Machine-learning estimates, not calculations

Crystal & Symmetry & System & Method & Remark & Result \\
\hline
disilicon dinitride oxide (Si$_{2}$N$_{2}$O) & Cmc2$_{1}$ & H–Ta defect pair (H$_{\mathrm{i}}$–Ta$_{\mathrm{Si}}$) & ML-estimated HSE & - & binding energy (positive if they attract) (Ta_Si(-1) + H_i(-1) → Ta_Si–H_i(-2)) 0.27 eV \\
3C-SiC & F-43m & As on C's site next to Sc on C's site & surrogate HSE & shallow levels aren't counted & transition level above valence band (+1/0) 1.34 eV \\
beta-gallia & C2/m & Y–N defect pair (Y$_{\mathrm{Ga}}$–N$_{\mathrm{O}}$) & surrogate HSE & - & binding energy (positive if they attract) (between neutral defects) -0.44 eV \\
aluminium nitride (AlN) & - & Sc–Fe defect pair (Sc$_{\mathrm{Al}}$–Fe$_{\mathrm{Al}}$) & estimated HSE & shallow levels aren't counted & transition level below conduction band (0/-1) 2.31 eV \\
cubic BAs & F-43m & Mg on B's site next to interstitial Ni & ML-HSE & - & binding energy (positive if they attract) (Mg_B(-1) + Ni_i(0) → Mg_B–Ni_i(-1)) 0.21 eV \\
diamond cubic Si & Fd-3m & N on Si's site next to interstitial Na & ML-estimated HSE & - & binding energy (positive if they attract) (N_Si(0) + Na_i(+1) → N_Si–Na_i(+1)) 0.31 eV \\
rhombohedral lanthanum aluminum oxide & R$\bar{3}$c & Ga–Ga defect pair (Ga$_{\mathrm{Al}}$–Ga$_{\mathrm{Al}}$) & ML-HSE & - & binding energy (positive if they attract) (between neutral defects) 0.03 eV \\
fluorite calcium difluoride & - & Cl–Sn defect pair (Cl$_{\mathrm{i}}$–Sn$_{\mathrm{Ca}}$) & estimated HSE & - & binding energy (positive if they attract) (Sn_Ca(0) + Cl_i(-1) → Sn_Ca–Cl_i(-1)) 0.66 eV \\